Surrogate-model predictions

Pb(111) on ZrO2(001) (tetragonal zirconia structure) was studied in estimated r²SCAN+rVV10 (remark: this method failed a lab check: a work of adhesion's change between two substrates), where its work of separation equals 0.44 J/m². hexagonal yttrium diboride (11-20)/cubic cobalt aluminide (110) was studied in estimated r²SCAN+rVV10, where its work of separation equals 2.86 J/m². Pm-3m HfRu(110) on R-3 BiI3(01-12) was studied in estimated r²SCAN+rVV10 (remark: this method failed a lab check: work of separation), where its work of separation equals 1.85 J/m². Pd(111) on CaTiO3(100) (orthorhombic perovskite structure) was studied in estimated r²SCAN+rVV10 (remark: this method failed a lab check: a work of adhesion's change between two substrates), where its work of separation equals 1.08 J/m². Within estimated r²SCAN+rVV10, rhombohedral PtTe(0001)/hexagonal scandium oxysulfide (0001) (remark: this method failed a lab check: work of separation) is found to have a work of separation of 0.31 J/m². trigonal titanium ditelluride (0001)/orthorhombic niobium monoboride (001) was studied in estimated r²SCAN+rVV10, where its work of separation equals 1.4 J/m². hexagonal LaGa2(10-11)/antifluorite lithium oxide (111) was studied in estimated r²SCAN+rVV10 (remark: this method failed a lab check: work of separation), where its work of separation equals 0.62 J/m². Within estimated r²SCAN+rVV10, hexagonal praseodymium(0001)/monoclinic tantalum ditelluride (20-1) is found to have a work of separation of 1.95 J/m². orthorhombic FeAl3Si2(100)/fcc rhodium(100) was studied in estimated r²SCAN+rVV10, where its work of separation equals 5 J/m². hexagonal titanium(10-10)/6H silicon carbide (10-10) was studied in estimated r²SCAN+rVV10 (remark: this method failed a lab check: work of separation), where its work of separation equals 4.75 J/m². Within estimated r²SCAN+rVV10, Cu3Au-type PaIr3(111)/delafossite PtCoO2(0001) is found to have a work of separation of 5.95 J/m². Within estimated r²SCAN+rVV10, cubic AuZn(110)/orthorhombic Ta5B6(010) is found to have a work of separation of 3.07 J/m². cubic niobium carbide (100)/tetragonal niobium phosphide (001) was studied in estimated r²SCAN+rVV10, where its work of separation equals 3.16 J/m². hexagonal Ru2B3(10-11)/spinel zinc chromite (100) was studied in estimated r²SCAN+rVV10 (remark: this method failed a lab check: work of separation), where its work of separation equals 2.73 J/m². Within estimated r²SCAN+rVV10, cubic YIr2(111)/rhombohedral cesium dichloroiodide (01-12) (remark: this method failed a lab check: work of separation) is found to have a work of separation of 2.64 J/m². Pm-3m VTc(110) on F-43m InAs(110) was studied in estimated r²SCAN+rVV10 (remark: this method failed a lab check: work of separation), where its work of separation equals 2.59 J/m². B2 HoRh(110)/hexagonal cadmium selenide (11-20) was studied in estimated r²SCAN+rVV10 (remark: this method failed a lab check: work of separation), where its work of separation equals 1.66 J/m². P42/m PdS(110) on Pa-3 MgSe2(110) was studied in estimated r²SCAN+rVV10, where its work of separation equals 0.7 J/m². Within estimated r²SCAN+rVV10, rhombohedral PdCoO2(0001)/hexagonal titanium(0001) is found to have a work of separation of 7.11 J/m². rhombohedral Pd20Te7(11-20)/tetragonal Ba2OTe(001) was studied in estimated r²SCAN+rVV10 (remark: this method failed a lab check: work of separation), where its work of separation equals 0.87 J/m². Within estimated r²SCAN+rVV10, hexagonal gallium nitride (11-20)/tetragonal MgAs4(101) is found to have a work of separation of 1.02 J/m². monoclinic Pd7Se2(100)/fcc palladium(100) was studied in estimated r²SCAN+rVV10, where its work of separation equals 2.76 J/m². Immm Rb2PtS2(001) on Fm-3m SrTe(100) was studied in estimated r²SCAN+rVV10, where its work of separation equals 0.23 J/m². Within estimated r²SCAN+rVV10, P21/c MoO2(100) on F-43m GaAs(110) (remark: this method failed a lab check: work of separation) is found to have a work of separation of 0.62 J/m². α-Ga(001)/cubic cobalt aluminide (100) was studied in estimated r²SCAN+rVV10, where its work of separation equals 4.9 J/m². Within estimated r²SCAN+rVV10, orthorhombic platinum monogermanide (001)/orthorhombic Sr3Sn2O7(100) (remark: this method failed a lab check: work of separation) is found to have a work of separation of 1.09 J/m². Within estimated r²SCAN+rVV10, cubic lanthanum monotelluride (100)/hexagonal AuSn(10-11) is found to have a work of separation of 1.42 J/m². Within estimated r²SCAN+rVV10, P4/mmm FePt(001) on P-3m1 MgI2(0001) (remark: this method failed a lab check: work of separation) is found to have a work of separation of 0.3 J/m². Within estimated r²SCAN+rVV10, CaCu5-type YCo5(0001)/rhombohedral iridium trifluoride (0001) (remark: this method failed a lab check: work of separation) is found to have a work of separation of 3.17 J/m². Within estimated r²SCAN+rVV10, 413 MAX phase AlTi4N3(0001)/tetragonal MnGa(001) is found to have a work of separation of 4.25 J/m². trigonal platinum diselenide (0001)/monoclinic Nb2Se(001) was studied in estimated r²SCAN+rVV10, where its work of separation equals 0.81 J/m². tetragonal Si3Ge(110) [diamond structure (100)]/orthorhombic Bi2TeO6(010) was studied in estimated r²SCAN+rVV10, where its work of separation equals 3.53 J/m².